* Sm₇InO₁₂ [C2/c], O diffusion via vacancies, ion charge: -2, path: the easiest: ML-HSE06 on a learned potential's paths migration energy barrier 0.9 eV
* SrMoO₄ [I4₁/a], Sr diffusion via vacancies, ion charge: 2, path: the easiest: ML-r2SCAN on a learned potential's paths migration energy barrier 1.9 eV